# Values estimated by a neural network

Within ML-r2SCAN with HSE06's shift, amorphous Nb60La35Na5 oxide (remark: a learned potential made the glass; this method failed a lab check) is found to have an estimated Tauc gap of 4.51 eV.
amorphous Si61La32P7 oxide was studied in ML-r2SCAN with HSE06's shift (remark: a learned potential made the glass; this method failed a lab check), where its estimated Tauc gap equals 6.59 eV.
Ta-Ba-Y-O glass (cation ratio Ta:Ba:Y = 60:22:18) was studied in ML-r2SCAN with HSE06's shift (remark: a learned potential made the glass; this method failed a lab check), where its estimated Tauc gap equals 5.03 eV.
amorphous Al74La15B11 oxynitride with 42% N was studied in ML-r2SCAN with HSE06's shift (remark: a learned potential made the glass; this method failed a lab check), where its estimated Tauc gap equals 4.55 eV.